Approximate values: calculated results with some random noise added.

With approximate r2SCAN (VASP, relaxed, force limit: 0.01, spin orbit: False), the energy change on segregation from the bulk for the Sn-doped a-Mo0.33Si0.67/Si contact (sample 3, dopant on Si site 1 in plane 5, with 4 Si neighbors) is about 0.1 eV.
Estimated Eb (neutral defects, isolated defects minus complex) for the Zn–vacancy complex (Zn_{In}–Vac_{O}) in cubic In2O3 (approximate HSE): 2.9 eV.
The approximate HSE prediction for the Eb (neutral defects, isolated defects minus complex) of the Si–Si complex (Si_{Zr}–Si_{Zr}) in m-ZrO2 is 0.98 eV.
The approximate r²SCAN prediction for the intergranular segregation free energy of Ag alloyed with Au (T = 750 K) is -0.14 eV.
We consider the vacancy–vacancy complex (Vac_{Te}–Vac_{Zn}) in sphalerite ZnTe (remark: v_Te can rearrange into a lower defect), for which the approximate r²SCAN Eb (Vac_{Te}^{0} + Vac_{Zn}^{2-} → (Vac_{Te}–Vac_{Zn})^{2-}, isolated defects minus complex) is 0.46 eV.
If approximate r²SCAN is used for the Sr–Sr complex (Sr_{Hf}–Sr_{Hf}) in monoclinic ZrHfO4 (Pc, an ordered alloy) (remark: the host may rearrange around Sr_Hf–Sr_Hf(0)), the resulting charge-state transition level (0/2-) referenced to the VBM is 0.4 eV.
Result for the WTeS/HgI2 vdW heterojunction (remark: this method failed a lab check: barrier for holes), approximate r2SCAN+rVV10 with HSE06 band edges level, valence band offset (bottom layer relative to the top layer): -0.77 eV.
